Estimates for ideal, clean interfaces

Q: What does surrogate r²SCAN+rVV10 give for P63/mmc Co(10-11) on F-43m AlSb(110) (remark: this method failed a lab check: work of separation)?
A: The work of separation is 2.16 J/m².

Task: estimate the surrogate r²SCAN+rVV10 result for a monoclinic NbTe2(10-1)/trigonal SiO2(10-10) stack (remark: this method failed a lab check: work of separation).
Answer: work of separation 1.02 J/m²

Task: estimate the surrogate r²SCAN+rVV10 result for a hexagonal NbB2(10-11)/hexagonal V2AlC(0001) stack.
Answer: work of separation 4.59 J/m²

Q: What does surrogate r²SCAN+rVV10 give for a fcc Co(100)/tetragonal ZrSiSe(001) stack?
A: The work of separation is 1.83 J/m².

Task: estimate the surrogate r²SCAN+rVV10 result for P4/mbm Hf3Si2(110) on Fd-3m Bi2Ir2O7(110).
Answer: work of separation 6.36 J/m²

Q: What does surrogate r²SCAN+rVV10 give for a hexagonal YGa2(11-20)/orthorhombic Pt3Ge2(001) stack?
A: The work of separation is 2.36 J/m².

Task: estimate the surrogate r²SCAN+rVV10 result for a rhombohedral CaCN2(01-12)/hexagonal NaO(10-10) stack.
Answer: work of separation 0.77 J/m²

Task: estimate the surrogate r²SCAN+rVV10 result for the NbC(110)–La(001) interface (remark: this method has passed no lab check, and failed one on pairs that react).
Answer: work of separation 3.51 J/m²

Task: estimate the surrogate r²SCAN+rVV10 result for Pt(111) on SnO(001) (litharge structure) (remark: this method failed a lab check: a work of adhesion's change between two substrates).
Answer: work of separation 2.3 J/m²

Task: estimate the surrogate r²SCAN+rVV10 result for a rhombohedral NiS(11-20)/face-centered cubic Ni(110) stack.
Answer: work of separation 3.03 J/m²

Q: What does surrogate r²SCAN+rVV10 give for P63/mmc Nd(0001) on Pm-3n W(111)?
A: The work of separation is 3.69 J/m².

Task: estimate the surrogate r²SCAN+rVV10 result for a rhombohedral Bi(0001)/trigonal Ti3O(10-10) stack.
Answer: work of separation 2.05 J/m²

Q: What does surrogate r²SCAN+rVV10 give for Pm-3m VTc(111) on F-43m GaP(111)B (remark: this method failed a lab check: work of separation)?
A: The work of separation is 3.87 J/m².

Q: What does surrogate r²SCAN+rVV10 give for a tetragonal InGaAs2(001) [zincblende (100)]/triclinic Nb2Se9(001) stack?
A: The work of separation is 0.65 J/m².

Q: What does surrogate r²SCAN+rVV10 give for a C15 LuIr2(110)/γ-Sr2GeSe4(010) stack (remark: this method failed a lab check: work of separation)?
A: The work of separation is 1.8 J/m².

Q: What does surrogate r²SCAN+rVV10 give for an orthorhombic Pd3Te2(021)/tetragonal CuAu(110) stack?
A: The work of separation is 2.06 J/m².